Neural-network predictions for real and hypothetical materials (not first-principles results):

[ML-HSE06] F7LaSi in P1: electronic dielectric constant = 2.07
[ML-PBEsol+U] gadolinium bromotungstate in P-1: electronic dielectric constant = 3.77
[ML-r2SCAN] Br3Cu3P4S3 in P4_2/m: r2SCAN electronic dielectric constant = 5.48
[ML-r2SCAN] Ac4Al12Bi2O37V6 in P-1: electronic dielectric constant = 4.77
[ML-r2SCAN] Li2O7SrTa2 in P2_1: r2SCAN electronic dielectric constant = 4.17
[ML-r2SCAN] NaYO2 in R-3m: r2SCAN electronic dielectric constant = 3.31
[ML-HSE06] AgAl4InO8 in P-42m: electronic dielectric constant = 3.08
[ML-HSE06] Sr7MgTi2O12 in R32: electronic dielectric constant = 3.68
[ML-r2SCAN] Ag2RbSSe3Ta in Pm: r2SCAN electronic dielectric constant = 4.74
[ML-r2SCAN and r2SCAN+rVV10] ordered Mg0.25Zn0.75Se in P3m1: electronic dielectric constant = 5.70
[ML-r2SCAN] IrNd2O6Zn in P2_1/c: electronic dielectric constant = 6.67
[ML-HSE06] Br6TaTl2 in I-43m: electronic dielectric constant = 4.48
[ML-HSE06] IrNbO6Sr2 in I4/m: electronic dielectric constant = 5.57
[ML-HSE06] Hg2O3V in P-1: electronic dielectric constant = 7.05
[ML-r2SCAN] calcium pentafluoroaluminate in P-1: electronic dielectric constant = 1.98
[ML-r2SCAN] Na4O4Ru in I4/m: electronic dielectric constant = 3.86
[ML-HSE06] Cs2O9Ti2Zn4 in R-3: electronic dielectric constant = 3.18
[ML-HSE06] CaMnO4Se in Pnma: electronic dielectric constant = 3.29
[ML-r2SCAN] Sb2Se6Sn in Ibam: r2SCAN electronic dielectric constant = 10.0
[ML-r2SCAN] Cu2GeOS3Zn in P1: electronic dielectric constant = 7.42
[ML-r2SCAN] Cd3TeSe6N2O in P-1: r2SCAN electronic dielectric constant = 6.57
[ML-r2SCAN] H8C9INO2 in Pbcm: electronic dielectric constant = 3.10
[ML-r2SCAN] RbSrScSe2F2 in Pmc21: electronic dielectric constant = 4.05
[ML-HSE06] Ga3SbSe3 in R3c: electronic dielectric constant = 8.5
[ML-HSE06] LaMgP2Se6 in R3: electronic dielectric constant = 6.04
[ML-HSE06] Ag2Mn2MoO13V3 in C2/c: electronic dielectric constant = 4.71
[ML-r2SCAN and r2SCAN+rVV10] Mg5O36PtV12 in P-1: electronic dielectric constant = 5.27
[ML-r2SCAN] Ag2MgSe2 in P2_1/c: r2SCAN electronic dielectric constant = 8.0
[ML-r2SCAN] B6GeO18Sr3Ti2 in P-1: r2SCAN electronic dielectric constant = 3.44
[ML-r2SCAN] GaInSe3 in Cc: r2SCAN electronic dielectric constant = 6.91
[ML-HSE06] Cr3F21MgMn2 in Imma: electronic dielectric constant = 2.47
[ML-HSE06] CdCu2Si2Sn5Te16 in P-1: electronic dielectric constant = 11.7